Machine-learning estimates, not calculations

{"compound": "alpha-quartz SiO2", "space_group": "#154", "system": "K_{i}–H_{i} center", "method": "ML-predicted HSE06", "binding energy (positive if they attract) (Fermi level at the conduction band's bottom) [eV]": -0.38}
{"compound": "4H-SiC", "space_group": "#186", "system": "Cl_{i}–K_{Si} center", "method": "surrogate HSE06", "binding energy (positive if they attract) (K_Si(-2) + Cl_i(+1) → K_Si–Cl_i(-1)) [eV]": 2.07}
{"compound": "2H-MoS2", "space_group": "#194", "system": "F_{i}–Be_{Mo} center", "method": "estimated HSE06", "binding energy (positive if they attract) (Be_Mo(-2) + F_i(-1) → Be_Mo–F_i(-3)) [eV]": -0.5}
{"compound": "zinc-blende InP", "system": "N_{P}–Ga_{P} center", "method": "surrogate HSE06", "remark": "shallow levels aren't counted", "transition level above valence band (-1/-2) [eV]": 1.14}
{"compound": "rock-salt TaC", "space_group": "#225", "system": "V_{C}-mediated In_{C} diffusion", "method": "ML-predicted r2SCAN", "migration barrier [eV]": 4.53}
{"compound": "diamond cubic Si", "system": "S_{Si}–Ag_{Si} center", "method": "estimated HSE06", "binding energy (positive if they attract) (Fermi level at mid-gap) [eV]": 2.09}
{"compound": "wurtzite GaN", "space_group": "#186", "system": "Co_{i}–Al_{Ga} center", "method": "surrogate HSE06", "binding energy (positive if they attract) (Al_Ga(0) + Co_i(+3) → Al_Ga–Co_i(+3)) [eV]": -0.05}
{"compound": "monoclinic HfO2", "space_group": "P21/c", "system": "Ta on Hf's site next to interstitial Fe", "method": "ML-HSE06", "remark": "shallow levels aren't counted", "transition level above valence band (+3/+2) [eV]": 2.18}